Yes — the room-temperature ML-estimated C_33 of MgC₆ is 113 GPa. Yes — the room-temperature ML-estimated C_33 of Zr₅GeB₂ is 227 GPa.